ML estimates for real and hypothetical materials.

[ML-r2SCAN meta-GGA] RaRuO3 [Imma]: estimated electronic band gap = 0.00 eV
[ML-r2SCAN meta-GGA] NpTi3Sn6 [Pm-3m]: formation energy from the elements = -0.26 eV atom⁻¹